Crystal  Space group  Case  Functional  Remark  Result
HgZn2Se3  Fdd2  evaluated at temperature T = 300 K  ML-r2SCAN  -  frequency below which heat is carried (90%) 94 cm-1
Sr2YbSbO6  P21/c  -  ML-PBEsol+U  -  highest polar longitudinal frequency 690 cm-1
NaMgIrH6  P4/nmm  -  ML-r2SCAN  -  mean phonon frequency 840 cm-1
Ga2B2CO4  C2/m  vanadium substituting for B, at the allowed chemical potentials that minimize its formation energy  ML-r2SCAN with HSE06 band edges  further charges may be stable  formation energy with Fermi level at valence band top (charge +2) -0.22 eV
Bi3Ge5BPoO18  P1  -  ML-r2SCAN  -  Debye temperature 324 K
Mg2Tl2SnOF9  C2  -  ML-r2SCAN+rVV10 and HSE06  -  reflectance below the gap 0.0589
RbNa3Cd4F12  Im-3  -  ML-r2SCAN shifted to the HSE06 gap  -  Abbe number 71
PtAg4Au3  C2/m  -  ML-r2SCAN  -  universal anisotropy index 1.06